## CdAl6B10 (space group P-6m2)
ML-r²SCAN results
energy of cohesion: 5.1 eV/atom